# Learned estimates of DFT results for materials that may not exist (not calculations)

ML-r2SCAN meta-GGA predicts that As4 Ni2 Pd2 Ta2 Zr1 (space group Pm) has an estimated bandgap of 0.00 eV.
ML-r2SCAN meta-GGA gives Bi3 Cl1 S4 (space group C2/m) a high-frequency dielectric constant of 9.2.
ML-r2SCAN meta-GGA gives Ba1 F8 Hg1 Pb2 (space group Pmmm) an effective mass of holes of 3.7 mₑ.
ML-r2SCAN+rVV10 with HSE06 band edges predicts that Pb(110)/1L-α-In2Se3 (tetrahedral In down) (remark: this method failed a lab check) has an electron barrier height of 0.15 eV.
ML-r2SCAN meta-GGA predicts that the (2-1-12) surface of BiInMoO6 (space group P-31c) (from the bulk band edges) has an ionisation energy of 6.20 eV.
ML-r2SCAN meta-GGA gives Fe89Hf6P5 metallic glass (remark: a learned potential made the glass; the modulus is about 15% above a fully relaxed glass's) a Young's modulus of 141 GPa.
ML-r2SCAN meta-GGA predicts that Na1 O7 Sc1 V2 (space group C2) (at 300 K) has an isotopically pure κph of 1.58 W/m-K.
ML-r2SCAN meta-GGA gives amorphous Fe79P14W7 (remark: a learned potential made the glass; the modulus is about 15% above a fully relaxed glass's) a Young's modulus of 152 GPa.
ML-r2SCAN meta-GGA gives Cu1 F1 Se1 Sr1 (space group P4/nmm) a CBM effective mass of 0.30 mₑ.
ML-r2SCAN meta-GGA gives Ni3 Pd4 Ru2 (space group C2/m) a Drude plasma frequency of 3.92 eV.
ML-HSE06 hybrid DFT gives La incorporated on the O sublattice in silver indium oxide (AgInO2) (space group R-3m) (remark: further charges may be stable) a (1+/0) thermodynamic transition level above the valence band edge of 1.31 eV.
ML-r2SCAN meta-GGA gives a (110)-oriented surface of Al2 Se1 Sn1 (space group I-42d) a surface energy per unit area of 0.60 J m-2.
ML-r2SCAN+rVV10 predicts that the Ru(0001)/Ti-terminated Ti5Si3(0001) interface (remark: this method failed a lab check) has a work of separation of 4.52 J m-2.
ML-r2SCAN+rVV10 with HSE06 band edges gives P-3m1 SnS2(0001) on Fm-3m BaF2(111) a valence band offset (film relative to the substrate) of 1.74 eV.
ML-r2SCAN meta-GGA gives the (100) surface of CrTiO4 (space group P21/c) an E_vac − EF of 6.72 eV.
ML-r2SCAN meta-GGA gives Ca1 Y1 Zn3 (space group Cmcm) a G of 23.0 GPa.
ML-r2SCAN with HSE06 band edges predicts that a S vacancy in Ba1 La2 Mn1 S5 (space group I4/mcm) (in the growth that favours it most) (remark: further charges may be stable) has a formation energy with the Fermi level at midgap of 0.18 eV.
ML-r2SCAN+rVV10 gives Cl1 H13 O2 Si10 (space group P21) an effective mass of holes of 3.5 mₑ.
ML-r2SCAN+rVV10 with HSE06 band edges gives PdTe2/1L-GaS (remark: this method failed a lab check) an electron barrier height of 1.12 eV.
ML-r2SCAN meta-GGA predicts that a (10-12)-oriented surface of B6 C6 Mg2 Na1 (space group P-31m) has a surface energy per unit area of 1.35 J m-2.
ML-r2SCAN and HSE06 gives Ca2 O8 Te1 W1 (space group I-4) a high-frequency dielectric constant of 3.45.
ML-r2SCAN+rVV10 predicts that InSe(0001) (P63/mmc) covered by hexagonal ThIr5(0001) (remark: this method failed a lab check) has a work of separation of 1.47 J m-2.
ML-r2SCAN meta-GGA predicts that amorphous Ta54Si24Y22 oxynitride with 29% N (remark: a learned potential made the glass) has a ΔE_form of -2.50 eV per atom.
ML-r2SCAN meta-GGA predicts that Y3BeZn12Ni4Sn2 (space group Pmmm) has a Drude plasma frequency of 3.69 eV.
ML-r2SCAN with HSE06 band edges predicts that Mn incorporated on the Mg sublattice in B3 F1 Mg5 O9 (space group Pnma) (in the growth that favours it most) (remark: further charges may be stable) has a formation energy with the Fermi level at midgap of 0.17 eV.
ML-r2SCAN+rVV10 with HSE06 band edges predicts that the Al3Sc(111)/SrMoO4(112) interface has an electron barrier height of 0.67 eV.
an ML model of the study of a defect (r2SCAN, against HSE06's band edges) gives interstitial Bi in In3Ga5O12 (space group Ia-3d) (remark: further charges may be stable) a defect formation energy at mid-gap under the most favorable growth conditions of 2.54 eV.
ML-r2SCAN+rVV10 predicts that bilayer InSe (remark: this method failed a lab check) has a work of separation of 0.240 J m-2.
ML-r2SCAN meta-GGA predicts that Ba5 Bi2 O10 (space group Cc) has an effective mass of holes of 11.7 mₑ.
ML-r2SCAN meta-GGA gives Ta at infinite dilution in face-centered cubic silver a heat of solution with respect to the pure elemental solute of 2.21 eV.
ML-HSE06 hybrid DFT predicts that Ag1 Gd1 O12 P4 (space group I222) has an estimated bandgap of 5.48 eV.
ML-r2SCAN+rVV10 gives monolayer PtS2 on NiAl(110) a rigid work of separation of 1.35 J m-2.